Estimates, from a fitted model

compound | ML-estimated lattice constant c [ångströms]
P63/m FeBaBO3F2: 8.49
P4/nmm Cu1.08Mn0.651Pd0.279As0.99: 7.38
P42/nmc Zr0.49Ce0.51O2: 8.02
I4/mmm BaSb2Ni2: 11.55
P42/nmc WCs4As2O10: 10.12
I4/mmm Ir11TiYb: 6.69
I4/m Cu2Te9Pd14: 6.14
P63/mmc Nb2YBa3O9: 11.43
I4/mmm PbSbS2Cl: 17.77
I41/amd TbDyP2O8: 6.65
P63/mcm ZnNd3Sb5: 6.55
R-3 K3Ag3W2O6F6: 15.91
I4/mmm Co2Fe2K: 9.86
R3m Tl6P4Pb3Se16: 12.21
P4/nmm ErBePO: 14.18
P63cm Ba2.85Sr0.15HoB3O9: 11.61
P-62m NiIn6Te2: 6.20
R-3m SmRbTe2: 27.14
P-6c2 ZnBe3LiF9: 10.06
R3c EuC2Br2O2: 10.81
R-3m Nb2Ba3Te8: 16.48
P-3m1 Eu0.75Sr0.25Zn2P2: 8.94
R3m In4CdAs4Se: 43.08
R-3 Sc0.85Bi0.15I3O9: 11.27
P-4c2 Mn10Ga17: 4.567
I-4 ZnCdC4O4N4: 9.10
P63/mmc SnZn: 6.70
P4/mbm Pd9Ru8Sm26: 8.86
R3m Al8P4C3: 35.18
P312 Au3CoCsC6N6: 7.57
I4/mmm NdB2Pt2N: 9.06
R3c Na2SrGeSe4: 8.07